1. CsAuSi2Br6 (Cc): ML-DFT (r2SCAN) maximum energy harvesting figure of merit 0.00 GPa
2. CdZnTeSe (Cc): ML-r²SCAN+rVV10 and r²SCAN maximum energy harvesting figure of merit 0.13 GPa
3. ScTaSi2O8 (I-4m2): ML-DFT (r2SCAN) maximum energy harvesting figure of merit 3.24 GPa
4. BBi(PO4)2 (I-4m2): ML-DFT (r2SCAN) maximum energy harvesting figure of merit 5.29 GPa
5. SrHgSiSe4 (Ama2): ML-r²SCAN+rVV10 and r²SCAN maximum energy harvesting figure of merit 0.57 GPa
6. NaBeAgCl4 (P212121): ML-r²SCAN+rVV10 and r²SCAN maximum energy harvesting figure of merit 0.41 GPa
7. SrZn3Cu2O6 (Cm): ML-r²SCAN and HSE06 maximum energy harvesting figure of merit 10.56 GPa
8. Ba2ZnSnO5 (Cmc21): ML-DFT (r2SCAN) maximum energy harvesting figure of merit 7.85 GPa
9. Ba2Y3Si2O8F5 (Pba2): ML-DFT (r2SCAN) maximum energy harvesting figure of merit 3.33 GPa
10. CaZr(SbO4)2 (P3m1): ML-DFT (r2SCAN) maximum energy harvesting figure of merit 1.62 GPa
11. Ca2ZnBi2 (Cmc21): ML-r²SCAN+rVV10 and r²SCAN maximum energy harvesting figure of merit 10.32 GPa
12. Zr2MnPdSb2 (I-42d): ML-DFT (r2SCAN) maximum energy harvesting figure of merit 0.95 GPa
13. Sr2NiHfO5 (Cmc21): ML-DFT (r2SCAN) maximum energy harvesting figure of merit 8.68 GPa
14. SrCuF4 (Cmc21): ML-r²SCAN and HSE06 maximum energy harvesting figure of merit 8.80 GPa
15. MgBa4O5 (I-4m2): ML-DFT (r2SCAN) maximum energy harvesting figure of merit 4.62 GPa
16. Nb3TeI7 (P3m1): ML-r²SCAN+rVV10 and r²SCAN maximum energy harvesting figure of merit 0.23 GPa
17. Ti2FeNi6P6O26 (Cc): ML-r²SCAN+U and HSE06 maximum energy harvesting figure of merit 0.72 GPa
18. BaYCuFeSe5 (P4mm): ML-PBEsol+U maximum energy harvesting figure of merit 0.91 GPa
19. SnIn2O4 (P4122): ML-DFT (r2SCAN) maximum energy harvesting figure of merit 0.02 GPa
20. CaTiSn2O7 (P3): ML-DFT (r2SCAN) maximum energy harvesting figure of merit 6.13 GPa
21. CdZnSiTe2Se2 (C2): ML-r²SCAN+rVV10 and r²SCAN maximum energy harvesting figure of merit 0.21 GPa
22. Sr2LaAlS5 (Cmc21): ML-DFT (r2SCAN) maximum energy harvesting figure of merit 0.70 GPa
23. CrMoO6 (Amm2): ML-DFT (r2SCAN) maximum energy harvesting figure of merit 2.17 GPa
24. SrCu10O6 (C222): ML-r²SCAN+U and HSE06 maximum energy harvesting figure of merit 0.31 GPa
25. TlSrLaCuO5 (P4mm): ML-DFT (r2SCAN) maximum energy harvesting figure of merit 2.02 GPa
26. ErNiSb (F-43m): ML-DFT (r2SCAN) maximum energy harvesting figure of merit 0.83 GPa
27. BaCdS2 (Pna21): ML-DFT (r2SCAN) maximum energy harvesting figure of merit 6.84 GPa
28. CaAlH5 (Pna21): ML-DFT (r2SCAN) maximum energy harvesting figure of merit 3.41 GPa
29. SrLu2SeS3 (I-42d): ML-r²SCAN+rVV10 and r²SCAN maximum energy harvesting figure of merit 1.01 GPa
30. Cu5Mo3O13 (P1): ML-r²SCAN+U and HSE06 maximum energy harvesting figure of merit 1.88 GPa
31. Nb3Ga2Te5 (I-43m): ML-DFT (r2SCAN) maximum energy harvesting figure of merit 0.12 GPa
32. RaGe4O9 (P321): ML-DFT (r2SCAN) maximum energy harvesting figure of merit 0.28 GPa